Machine-learning estimates

Q: What does ML-r2SCAN meta-GGA give for glassy yttrium silicon titanium oxide (Si/(Y+Si+Ti) = 0.28, Ti/(Y+Si+Ti) = 0.27) (remark: a learned potential made the glass)?
A: The energy of formation (E$_{form}$) is -3.37 eV per atom.

Q: What does ML-r2SCAN meta-GGA give for glassy ScSiON (22 at.% Sc, 16.6 at.% Si, 51.5 at.% O and 9.8 at.% N) (remark: a learned potential made the glass)?
A: The energy of formation (E$_{form}$) is -3.01 eV per atom.

Task: estimate the ML-r2SCAN meta-GGA result for amorphous As53Y29Sc18 oxide (remark: a learned potential made the glass).
Answer: energy of formation (E$_{form}$) -2.74 eV per atom

Task: estimate the ML-r2SCAN+D3 result for glassy Ga–Al–As–Se (31 at.% Ga, 7 at.% Al, 13 at.% As and 49 at.% Se) (remark: a learned potential made the glass).
Answer: energy of formation (E$_{form}$) -0.56 eV per atom

Task: estimate the ML-r2SCAN meta-GGA result for amorphous Si56Ta29Sr15 oxynitride with 32% N (remark: a learned potential made the glass).
Answer: energy of formation (E$_{form}$) -2.32 eV per atom

Q: What does ML-r2SCAN+D3 give for glassy Ge–As–Sb–S (14 at.% Ge, 21 at.% As, 16 at.% Sb and 49 at.% S) (remark: a learned potential made the glass)?
A: The energy of formation (E$_{form}$) is -0.13 eV per atom.

Q: What does ML-r2SCAN meta-GGA give for amorphous Si70Ta19Sc11 oxynitride with 20% N (remark: a learned potential made the glass)?
A: The energy of formation (E$_{form}$) is -2.55 eV per atom.

Task: estimate the ML-r2SCAN+D3 result for glassy Ge–As–Se (28 at.% Ge, 11 at.% As and 61 at.% Se) (remark: a learned potential made the glass).
Answer: energy of formation (E$_{form}$) -0.14 eV per atom

Q: What does ML-r2SCAN meta-GGA give for glassy GeScON (32 at.% Ge, 5.7 at.% Sc, 41.7 at.% O and 20.6 at.% N) (remark: a learned potential made the glass)?
A: The energy of formation (E$_{form}$) is -1.72 eV per atom.

Q: What does ML-r2SCAN+D3 give for glassy Si–As–Se–S (21 at.% Si, 26 at.% As, 21 at.% Se and 32 at.% S) (remark: a learned potential made the glass)?
A: The energy of formation (E$_{form}$) is -0.31 eV per atom.

Task: estimate the ML-r2SCAN meta-GGA result for amorphous Si80Al20 oxynitride with 21% N (remark: a learned potential made the glass).
Answer: energy of formation (E$_{form}$) -2.48 eV per atom

Task: estimate the ML-r2SCAN meta-GGA result for glassy silicon scandium oxide (Sc/(Si+Sc) = 0.33) (remark: a learned potential made the glass).
Answer: energy of formation (E$_{form}$) -3.13 eV per atom

Task: estimate the ML-r2SCAN+D3 result for glassy Sb–Te–Se (4 at.% Sb, 33 at.% Te and 63 at.% Se) (remark: a learned potential made the glass).
Answer: energy of formation (E$_{form}$) 0.05 eV per atom

Task: estimate the ML-r2SCAN+D3 result for glassy Si–As–Te (4 at.% Si, 17 at.% As and 79 at.% Te) (remark: a learned potential made the glass).
Answer: energy of formation (E$_{form}$) 0.12 eV per atom

Q: What does ML-r2SCAN+D3 give for amorphous Ge25Sb4Te62Se9 (remark: a learned potential made the glass)?
A: The energy of formation (E$_{form}$) is 0.04 eV per atom.

Task: estimate the ML-r2SCAN meta-GGA result for glassy silicon lanthanum titanium oxide (La/(Si+La+Ti) = 0.19, Ti/(Si+La+Ti) = 0.07) (remark: a learned potential made the glass).
Answer: energy of formation (E$_{form}$) -3.09 eV per atom

Task: estimate the ML-r2SCAN meta-GGA result for glassy aluminum silicon titanium oxide (Si/(Al+Si+Ti) = 0.45, Ti/(Al+Si+Ti) = 0.03) (remark: a learned potential made the glass).
Answer: energy of formation (E$_{form}$) -3.02 eV per atom

Q: What does ML-r2SCAN meta-GGA give for glassy silicon lanthanum aluminum oxide (La/(Si+La+Al) = 0.32, Al/(Si+La+Al) = 0.16) (remark: a learned potential made the glass)?
A: The energy of formation (E$_{form}$) is -3.24 eV per atom.

Task: estimate the ML-r2SCAN meta-GGA result for glassy aluminum silicon titanium oxide (Si/(Al+Si+Ti) = 0.29, Ti/(Al+Si+Ti) = 0.08) (remark: a learned potential made the glass).
Answer: energy of formation (E$_{form}$) -3.06 eV per atom

Q: What does ML-r2SCAN meta-GGA give for glassy LaSiTaON (16.1 at.% La, 14.5 at.% Si, 7.6 at.% Ta, 40.8 at.% O and 21 at.% N) (remark: a learned potential made the glass)?
A: The energy of formation (E$_{form}$) is -2.61 eV per atom.

Q: What does ML-r2SCAN meta-GGA give for amorphous S72Y28 oxide (remark: a learned potential made the glass)?
A: The energy of formation (E$_{form}$) is -2.55 eV per atom.

Task: estimate the ML-r2SCAN meta-GGA result for glassy silicon strontium oxide (Sr/(Si+Sr) = 0.39) (remark: a learned potential made the glass).
Answer: energy of formation (E$_{form}$) -3.10 eV per atom

Task: estimate the ML-r2SCAN+D3 result for amorphous As24Ge15Ga16Te45 (remark: a learned potential made the glass).
Answer: energy of formation (E$_{form}$) -0.05 eV per atom

Q: What does ML-r2SCAN meta-GGA give for amorphous Ga55Sc25Y20 oxynitride with 20% N (remark: a learned potential made the glass)?
A: The energy of formation (E$_{form}$) is -2.47 eV per atom.